* Cd3As2O6 in C2/m, #12: ML-r2SCAN meta-GGA compression modulus 59 GPa
* Li3CaCuTe3 in R3m, #160: ML-r2SCAN+rVV10 compression modulus 37.9 GPa